# Machine-learning estimates for possibly hypothetical materials (not calculations)

compound & symmetry & case & functional & remark & result \\
\hline
monoclinic Sr$_{3}$Ga$_{2}$S$_{6}$ & C2/c, no. 15 & vacancy on the S sublattice (V$_{\mathrm{S}}$) & ML-hybrid DFT (HSE06) & further charges may be stable & (0/+) donor level above the valence band 1.49 eV \\
amorphous Co65La13Ta15Fe7 & - & - & ML-DFT (r2SCAN) & a learned potential made the glass & density (d) 9.61 g cm⁻³ \\
SrPb2S3 & C2/m & S on Pb's site & ML-hybrid DFT (HSE06) & further charges may be stable & (0/+) donor level above the valence band 0.32 eV \\
trigonal Nb$_{5}$VTa$_{4}$ & P3, no. 143 & - & ML-DFT (r2SCAN) & - & B$_{0}$ 179 GPa \\
Ru4S3 & Cmmm & - & ML-DFT (PBEsol) & - & resistivity ρ at 300 K 36.5 μΩ·cm \\
hexagonal Al$_{4}$SiO$_{4}$ & P6$_{3}$mc, no. 186 & interstitial Si (Si$_{\mathrm{i}}$) & ML-r²SCAN with HSE06 band edges & further charges may be stable & (0/+) donor level above the valence band 1.62 eV \\
triclinic Yb$_{3}$FeO$_{6}$ & P$\bar{1}$, no. 2 & - & ML-hybrid DFT (HSE06) & - & predicted E$_{gap}$ 3.79 eV \\
W5PtTa4 & P-6m2 & - & ML-DFT (r2SCAN) & - & elastic shear modulus 106 GPa \\
Pd(001) deposited on HfO$_{2}$(001) (baddeleyite structure) & - & - & ML-r²SCAN+rVV10 with HSE06 band edges & - & Φ$_{Bn}$ 2.27 eV \\
bilayer NbSe4I & - & - & ML-r²SCAN+rVV10 & this method failed a lab check & work of adhesion (W$_{ad}$) 0.269 J/m^2 \\
Rh5Al & Cmmm & (131) surface & ML-RPBE & - & energy of hydrogen adsorption with the revised Perdew–Burke–Ernzerhof (RPBE) functional -0.47 eV \\
Ru(0001) contact to WSe$_{2}$ monolayer & - & - & ML-r²SCAN+rVV10 with HSE06 band edges & this method failed a lab check & Φ$_{Bn}$ 0.84 eV \\
orthorhombic SrO & Pbcm, no. 57 & (201) face, from the bulk band edges & ML-r²SCAN+rVV10 & - & E$_{vac}$ − E$_{VBM}$ 3.74 eV \\
Li4Mg2Mn2Sc3FeO12 & P2 & neutral O vacancy, O-rich & ML-r²SCAN+U & - & formation enthalpy 5.65 eV \\
trigonal ZnGe$_{2}$S$_{4}$ & P$\bar{3}$m1, no. 164 & (10$\bar{1}$0) face & ML-DFT (r2SCAN) & - & E$_{vac}$ − E$_{VBM}$ 5.52 eV \\
LiAlGe(110) (F$\bar{4}$3m)/Ge(110) (Fd$\bar{3}$m) junction & - & - & ML-r²SCAN+rVV10 with HSE06 band edges & - & valence band offset of LiAlGe with respect to Ge 0.07 eV \\